Provenance: each value below was estimated by a machine-learned model emulating the named method, and none was calculated or measured. Some random noise has been added.

With exchange and correlation described by ML-r2SCAN, the segregation energy (minimum dopant energy over interface sites minus its energy within the semiconductor) for a single tin atom replacing Si at the junction of Pt2Sn3 and Si(001) (remark: an idealized interface) is -0.7 eV.
This section concerns zinc at a site normally held by Mo paired with the Sr_Mo substitutional defect at nearest-neighbour distance in 1L-MoSe2, whose neutral binding energy (referenced to the two isolated neutral defects, positive if pairing is favoured) in ML-HSE06 is 1.0 eV.
In the case of the defect in α-germanium made by adding a single zirconium interstitial to a single SV defect (remark: all defects neutral), the interstitial trapping energy from ML-HSE06 is 3.3 eV.
The ML-r2SCAN functional places the segregation energy (minimum dopant energy over interface sites minus its energy within the semiconductor) for beryllium on the Si sublattice at the VIr3/SiGe(110) interface (remark: an idealized interface) at about -0.77 eV.
We consider the complex formed by a selenium atom occupying an oxygen lattice site and interstitial aluminum in α-quartz germanium dioxide (P3121, no. 152), for which the ML-HSE06 pair binding energy for neutral defects (energy released on pairing) is about -0.62 eV.
Method: ML-r2SCAN; property: segregation energy (final minus initial energy as the dopant leaves the semiconductor interior for the best interface site); structure: the C_i defect in the interfacial region of ReSi/SiGe(001) (remark: an idealized interface); value: -2.0 eV.
Turning to selenium at a site normally held by Si at the buried interface of Er (hcp)-covered Si(110) (remark: an idealized interface), the ML-r2SCAN energy of segregation (dopant at the optimal interface site minus dopant in the semiconductor) amounts to -2.36 eV.
The value we adopt for the ML-r2SCAN dopant segregation energy (positive if the dopant prefers the semiconductor interior to every interface site) of carbon substituting for Si in the interfacial region of Ca/Si(001) (remark: an idealized interface) is about -0.2 eV.
Evaluating the binding energy (positive if they attract) (between neutral defects) for Cr on Si's site next to interstitial Nb in zinc-blende SiGe (F-43m, an ordered alloy) with ML-HSE06 gives 2.3 eV.
